ML-r²SCAN and r²SCAN+rVV10 predicts that C₃H₁₁NO₇P₂Zn in P1̄ has a total (electronic + ionic) dielectric constant of 4.75.